crystal, space group, method, result
SrCuTe2, P4/nmm, ML-r2SCAN meta-GGA, formation energy -0.98 eV per atom
LaLuSc2O6, "P21, #4", ML-r2SCAN meta-GGA, mean electron effective mass 3.6 electron masses